Learned estimates of DFT results for real and hypothetical materials.

amorphous Se47Ge44Sb9 by ML-DFT-HSE06 (remark: a learned potential made the glass) -> predicted gap without tail states 1.68 eV
amorphous Al2O3–MgO–SiO2–Sc2O3 (28.3 mol% Al2O3, 34.5 mol% MgO, 27.6 mol% SiO2, 9.7 mol% Sc2O3) by ML-DFT-r2SCAN (remark: a learned potential made the glass) -> predicted gap with tail states 4.21 eV
amorphous S74Ga11Se9Si6 by ML-DFT-HSE06 (remark: a learned potential made the glass) -> predicted gap without tail states 2.51 eV
amorphous Te77Sb23 by ML-r²SCAN+D3 (remark: a learned potential made the glass) -> predicted gap without tail states 0.85 eV
amorphous Si32S68 by ML-r²SCAN+D3 (remark: a learned potential made the glass) -> predicted gap without tail states 3.14 eV
amorphous S51As29Mg11Np9 by ML-DFT-HSE06 (remark: a learned potential made the glass) -> predicted gap without tail states 2.62 eV
amorphous Se65Sb18Ga17 by ML-r²SCAN+D3 (remark: a learned potential made the glass) -> predicted gap without tail states 1.44 eV
amorphous Ga95Sc5 oxynitride with 36% N by ML-DFT-r2SCAN (remark: a learned potential made the glass) -> predicted gap with tail states 2.37 eV
amorphous Se89S11 by ML-DFT-HSE06 (remark: a learned potential made the glass) -> predicted gap without tail states 2.30 eV
amorphous Sb62Ga23La15 oxide by ML-DFT-HSE06 (remark: a learned potential made the glass) -> predicted gap with tail states 3.82 eV
amorphous Si91La9 oxide by ML-DFT-HSE06 (remark: a learned potential made the glass) -> predicted gap with tail states 6.06 eV
amorphous Al48Si42Sr10 oxynitride with 8% N by ML-DFT-r2SCAN (remark: a learned potential made the glass) -> predicted gap with tail states 3.79 eV
amorphous Si0.59Sc0.3Al0.11O1.37N0.28 by ML-DFT-HSE06 (remark: a learned potential made the glass) -> predicted gap with tail states 4.56 eV
amorphous Ge0.87Ta0.13O1.14N0.62 by ML-DFT-HSE06 (remark: a learned potential made the glass) -> predicted gap with tail states 3.28 eV
GeScTiON glass (27 at.% Ge, 4.2 at.% Sc, 3.9 at.% Ti, 58.4 at.% O and 6.5 at.% N) by ML-DFT-r2SCAN (remark: a learned potential made the glass) -> predicted gap with tail states 2.94 eV
amorphous MgO–Ta2O5–Al2O3 (51.9 mol% MgO, 25.2 mol% Ta2O5, 23 mol% Al2O3) by ML-DFT-r2SCAN (remark: a learned potential made the glass) -> predicted gap with tail states 3.96 eV